Machine-learning estimates, not calculations

Compound  Space group  System  Method  Result
wurtzite beryllium oxide  -  nearest-neighbor Cl_O–P_Be pair  estimated hybrid DFT (HSE06)  E_bind for Cl_O^{+1} + P_Be^{-3} ⇌ (Cl_O-P_Be)^{-2} (energy cost of separating the pair) 4.04 eV
quartz (silica)  P3221  Nb-for-Si substitution complexed with an interstitial vanadium atom  ML-estimated hybrid DFT (HSE06)  E_bind for Nb_Si^{+1} + vanadium_i^{+1} ⇌ (Nb_Si-vanadium_i)^{+2} (energy cost of separating the pair) -0.4 eV